Rough figures, taken from calculations and perturbed at random

We ran approximate DFT (r2SCAN) on sulfur diffusing interstitially in monoclinic hafnia (space group #14) (doubly negative) (remark: r2SCAN's barrier changed by +0.62 eV from the smaller supercell to the larger, so it may not be converged in the cell's size; The r2SCAN search in 240 sites also met a path whose top is at only about 1.2 eV) and found that its migration energy barrier Em parallel to the (1 0 0) plane is 2.08 eV.